Estimates, from a fitted model

ML-estimated band gap [eV]:
Ga0.25Al0.75PO4: 7.7
Ag3Pr4S3O8: 2.6
Al0.72Ga0.28As0.56Sb0.44 (F-43m, cubic): 1.5
Fe2.46Ge0.54O4: 2.1
Cs2Zn3OsSe6: 1.1
ScV0.98Re0.02O4 (scandium vanadium rhenium oxide): 3.4
Cs2AgBi0.52Sb0.48Br6: 2.1
La4AlBiS9: 2.0
Rb0.91K0.09Er2Ag3Te5: 1.3
WYClO4: 3.9
Cu1.78Bi0.22O (copper bismuth oxide): 2.0
KAg0.01Au0.99Se3Ge: 1.9
SbBrF5: 3.3
Hf0.8Ti0.2Se2 (hafnium titanium selenide): 0.59
Sr2MgCrO6 (strontium magnesium chromium oxide): 1.5
RbYCdSe3 (rubidium yttrium cadmium selenide): 2.5
La2Ba3TeO9 (P-3c1, trigonal): 4.1
CsYS2 (cesium yttrium sulfide): 3.9
PdS1.9O0.1: 0.9
Gd2CaO4: 5.3
GdSb3Pb3Cl4O7: 2.9
K3AuF6: 3.0
TlSb2HO7: 2.8
CuSbP2S6: 1.7
Sb0.98P0.02In: 0.17
BaLa0.97Sm0.03NaS3: 3.3
MgTeO4: 3.9
Fe2S3Sr: 0.21
SbBrCl8: 2.4
In6BiTe10 (indium bismuth telluride): 0.79
Rb3As0.94N0.06: 0.69
AgS2P: 2.5